Estimates from a network trained on simulations for real and hypothetical materials (not calculations):

With ML-DFT-r2SCAN, we obtain for a neutral Ru vacancy in CaRu2Ge2 [P4/nmm] (Ru-rich) a formation energy of 0.7 eV.
Calculations on PdCd₂TeO₆ [C2/m] with ML-DFT-r2SCAN yield an electronic permittivity of 5.1.
Calculations on Cl₁₀H₁₂I₄N₂Pb [P2₁/c] with ML-r²SCAN+rVV10 yield an electron effective mass of 0.6 m_e.
With ML-DFT-HSE06, we obtain for a substitutional strontium impurity at the silver site (Sr_Ag) in AlAgTeSe [I2₁2₁2₁] (remark: further charges may be stable) a transition level above valence band (+1/0) of 2.0 eV.
With ML-DFT-r2SCAN, we obtain for SrB₂S₄ [P2₁] a static dielectric constant of 9.
With ML-DFT-r2SCAN, we obtain for Y₂GeO₇C [P-1] (remark: without LO-TO splitting) a highest zone-center phonon of 1446 cm-1.
With ML-DFT-HSE06, we obtain for ordered LaAs₀.₅P₀.₅ [R-3m] a predicted band gap of 0.0 eV.
With ML-DFT-HSE06, we obtain for a substitutional barium impurity at the strontium site (Ba_Sr) in ZnSrPF [P4/nmm] (remark: further charges may be stable) a transition level above valence band (+1/0) of 0.0 eV.
Calculations on Sr2MgThS5 [Cmc21] with ML-DFT-r2SCAN yield an electronic permittivity of 5.1.
Calculations on hexagonal Nb₂AlC(0001) on top of cubic SiC₂N₄(111) with ML-r²SCAN+rVV10 with HSE06 band edges (remark: this method failed a lab check) yield an electron barrier of 2.6 eV.
Calculations on PdCu₂O₄ [P-1] with ML-DFT-r2SCAN yield an electronic permittivity by r2SCAN of 13.
Calculations on β-AlIn0.25Ga0.75O3/β-Al1.5Ga0.5O3 on β-Sc2O3(010) with an ML model of a dielectric-dependent hybrid with spin–orbit coupling (remark: this method failed a lab check) yield a hole barrier from the first layer into the second of 0.1 eV.